Estimates from a network trained on simulations for real and hypothetical materials:

Formula & Symmetry & Theory & Result \\
\hline
hexagonal Ta2VCr3 & No. 194 & ML-r2SCAN meta-GGA & plasma frequency 3.6 eV \\
rhombohedral La8Ir3PdTe4 & No. 166 & ML-r2SCAN+rVV10 & plasma frequency 2.5 eV \\
monoclinic Ca3Pd2As4 & No. 12 & ML-r2SCAN+rVV10 & plasma frequency 3.0 eV \\
monoclinic La5Ni2Au5 & No. 12 & ML-r2SCAN meta-GGA & plasma frequency 2.9 eV \\
cubic ScHfPdPt & No. 216 & ML-r2SCAN meta-GGA & plasma frequency 6.0 eV \\
tetragonal Ta4Al3Cd6Ge9Ru3 & No. 119 & ML-r2SCAN meta-GGA & plasma frequency 2.4 eV \\
tetragonal Ti3ZnCu5Si6Ni2 & No. 129 & ML-r2SCAN meta-GGA & plasma frequency 2.9 eV \\
Y5Pd4Co & P4/mmm & ML-r2SCAN meta-GGA & plasma frequency 4.7 eV \\
trigonal Y5Ti10Ge4Bi3 & No. 164 & ML-r2SCAN meta-GGA & plasma frequency 1.6 eV \\
Ge2NTe4 & C2/m & ML-r2SCAN+rVV10, from the Fermi surface & average plasma frequency 3.2 eV \\
orthorhombic Y4Mg3Au10 & No. 64 & ML-r2SCAN meta-GGA & plasma frequency 3.3 eV \\
monoclinic Ca3CuSe2 & No. 12 & ML-r2SCAN meta-GGA & plasma frequency 1.8 eV \\
cubic BaIrHf & No. 198 & ML-r2SCAN+rVV10 & plasma frequency 2.7 eV \\
monoclinic CrNi3As4 & No. 10 & ML-r2SCAN meta-GGA & plasma frequency 4.2 eV \\
orthorhombic ordered ZrTiFe3Sn0.5Ge0.5 & No. 38 & ML-r2SCAN meta-GGA & plasma frequency 2.1 eV \\
tetragonal Y8Cu4C4S3 & No. 83 & ML-r2SCAN meta-GGA & plasma frequency 2.3 eV \\
Y2CuSi & P21/m & ML-r2SCAN meta-GGA & plasma frequency 2.4 eV \\
MgRh2Si & P4/mmm & ML-r2SCAN meta-GGA & plasma frequency 5.0 eV \\
tetragonal Sr2Cu3AuSn4 & No. 115 & ML-r2SCAN meta-GGA & plasma frequency 5.4 eV \\
tetragonal TcRh4Pt4 & No. 139 & ML-r2SCAN meta-GGA & plasma frequency 5.9 eV \\
monoclinic ordered La2AsTe0.5Se0.5 & No. 10 & ML-r2SCAN meta-GGA & plasma frequency 3.6 eV \\
orthorhombic Sc4Pt2Ag5 & No. 42 & ML-r2SCAN meta-GGA & plasma frequency 3.4 eV \\
tetragonal CrRh3Zn2 & No. 123 & ML-r2SCAN meta-GGA & plasma frequency 3.8 eV \\
La3Ni3Ir & Cmcm & ML-r2SCAN meta-GGA & plasma frequency 2.5 eV \\
orthorhombic Ba3V4Ag3 & No. 51 & ML-r2SCAN meta-GGA & plasma frequency 1.7 eV \\
orthorhombic EuY6Lu3Cd2O3 & No. 31 & ML-r2SCAN meta-GGA & plasma frequency 1.5 eV \\
La2Ni3AgSb4 & P-4m2 & ML-r2SCAN meta-GGA & plasma frequency 3.2 eV \\
tetragonal ordered Zr0.75Ti0.25ZnAs2 & No. 129 & ML-r2SCAN meta-GGA & plasma frequency 3.5 eV \\
rhombohedral YIn3Te4 & No. 166 & ML-r2SCAN+rVV10 & plasma frequency 1.8 eV \\
Ca5Mn3 & I4/mcm & ML-r2SCAN meta-GGA & plasma frequency 2.0 eV \\
tetragonal MoCr3Zn2 & No. 123 & ML-r2SCAN meta-GGA & plasma frequency 2.7 eV \\
cubic RhGaSb & No. 216 & ML-r2SCAN, from the Fermi surface & average plasma frequency 6.4 eV \\